Estimates for ideal, clean interfaces

## D03 LaMg3(111) on a cubic zirconium nitride (100) substrate
surrogate r2SCAN+rVV10 results
work of interfacial separation: 1.74 J m-2

## monoclinic tantalum diantimonide (001) on a β-Ta2N(10-10) substrate
surrogate r2SCAN+rVV10 results
work of interfacial separation: 3.92 J m-2

## Pm-3m FeRh(100) on F-43m GaN(100)
surrogate r2SCAN+rVV10 results
remark: this method failed a lab check: work of separation
work of interfacial separation: 4.09 J m-2

## hexagonal Hf3Al3C5(0001) on a tetragonal niobium phosphide (101) substrate
surrogate r2SCAN+rVV10 results
work of interfacial separation: 2.68 J m-2

## hexagonal technetium(10-10) on a cubic lanthanum(110) substrate
surrogate r2SCAN+rVV10 results
work of interfacial separation: 3.33 J m-2

## trigonal lanthanum oxide (0001) on a hexagonal silicon nitride (0001) substrate
surrogate r2SCAN+rVV10 results
work of interfacial separation: 3.2 J m-2

## tetragonal SrNb4O6(001) on a tetragonal dicobalt boride (110) substrate
surrogate r2SCAN+rVV10 results
work of interfacial separation: 1.91 J m-2

## tetragonal dizirconium silicide (101) on a tetragonal tin(110) substrate
surrogate r2SCAN+rVV10 results
work of interfacial separation: 2.64 J m-2